About these data: all values are estimated by a machine-learned model of the named method and are neither calculated nor measured. Some random noise has been added.

The short answer is that the ML-predicted r2SCAN+rVV10 relaxed work of separation (impurity left on the energetically preferred surface) for In(101) deposited over 5.4e14 Cl atoms per square centimetre on Mo-ended CuAl2-type Mo2B(001) (remark: this method has passed no lab check, and failed one on pairs that react) is 0.9 J/m².
For the first-neighbour pair formed by Si occupying one O site and an interstitial Co atom in wurtzite BeO, the defect binding energy (pair and separate parts all uncharged, positive means bound) expected from ML-predicted HSE06 is 6.0 eV.
For the dopant segregation energy (best interface site relative to the semiconductor interior, negative if the interface is preferred) of an interface between LaCu2 and Si(111) containing Ge on the Si sublattice (remark: an idealized interface), ML-predicted r2SCAN yields 0.1 eV.
For interstitial H and Ba at a site normally held by Si in adjacent positions in the SiO2 lattice (remark: all defects neutral), ML-predicted HSE06 gives the defect-defect binding energy as about 6.6 eV.
With the ML-predicted r2SCAN functional, the separation energy per unit area (after relaxation, impurity kept on the side that minimizes the energy) for CrB-type NbB(010) coated with Mo(110), with Mn at a coverage of 0.92 ML at the boundary (remark: not checked against measurements) works out to about 5.4 J/m².
If ML-predicted HSE06 is used for the Ni interstitial trapped by the vacancy-dopant cluster Se2V in Si, the resulting capture energy (drop in energy on adding one neutral interstitial to the neutral cluster) is 2.02 eV.
